Surrogate-model predictions

[surrogate r2SCAN+rVV10] Pm-3m CoAl(111) on I4/mmm Th2N2Te(101) (remark: this method failed a lab check: work of separation): work of separation = 2.08 J/m²
[surrogate r2SCAN+rVV10] ThIr5(10-10)/MgAu(110): work of separation = 2.98 J/m²
[surrogate r2SCAN+rVV10] Sr2Nb5O9(001)/RbO(001) (remark: this method failed a lab check: work of separation): work of separation = 0.73 J/m²
[surrogate r2SCAN+rVV10] film of Ti(0001) on ThO2(111) (remark: this method failed a lab check: a work of adhesion's change between two substrates): work of separation = 1.86 J/m²
[surrogate r2SCAN+rVV10] YB2(10-10)/TiIr3(110): work of separation = 6.35 J/m²
[surrogate r2SCAN+rVV10] cubic C(110)/AgInSe2(110): work of separation = 1.54 J/m²
[surrogate r2SCAN+rVV10] Hf5Si3(0001)/Sn(101): work of separation = 2.73 J/m²
[surrogate r2SCAN+rVV10] YNiSb(100)/SrSe(100): work of separation = 1.43 J/m²
[surrogate r2SCAN+rVV10] MoP2(111)/Cs(111): work of separation = 0.86 J/m²
[surrogate r2SCAN+rVV10] monoclinic Al2O3(100)/Ba2PbO4(112): work of separation = 0.89 J/m²
[surrogate r2SCAN+rVV10] ZrW2(110)/Ir2Si(100): work of separation = 6.21 J/m²
[surrogate r2SCAN+rVV10] ErSb(100)/GeSb2Te4(0001) (remark: this method failed a lab check: work of separation): work of separation = 0.43 J/m²